Learned estimates of DFT results for possibly hypothetical materials (not simulated directly):

Calculations on KRbBeCl4 in P63 with ML-r²SCAN yield an electron mass (in the ab plane) of 0.45 m_e. Calculations on Tl2MnSnS4 in R3m with ML-r2SCAN+rVV10 yield an electron mass (in the ab plane) of 0.39 m_e. With ML-r²SCAN, we obtain for Na2La2Si3O10 in I4/mmm an electron mass (in the ab plane) of 0.60 m_e. Calculations on TlPbCrF6 in P-31c with ML-r²SCAN yield an electron mass (in the ab plane) of 2.57 m_e. With ML-r²SCAN, we obtain for InF2 in I4/mcm an electron mass (in the ab plane) of 0.63 m_e. Calculations on Cs2Cu2TiS4 in P4_2/mcm with ML-r2SCAN+rVV10 yield an electron mass (in the ab plane) of 0.79 m_e. Calculations on LiRa3Be3(SmO3)3F4 in R3m with ML-r²SCAN yield an electron mass (in the ab plane) of 0.80 m_e. Calculations on Rb3SrBa2F9 in P-3m1 with ML-r²SCAN yield an electron mass (in the ab plane) of 0.54 m_e. Calculations on CaMgZnAs2 in P3m1 with ML-r2SCAN+rVV10 yield an electron mass (in the ab plane) of 0.251 m_e. With ML-r²SCAN, we obtain for LiYO2 in R-3m an electron mass (in the ab plane) of 0.73 m_e. Calculations on GdPaO4 in P4/mmm with ML-r²SCAN yield an electron mass (in the ab plane) of 1.63 m_e. Calculations on K4ThMo4O16 in I4_1/a with ML-r²SCAN yield an electron mass (in the ab plane) of 5.2 m_e.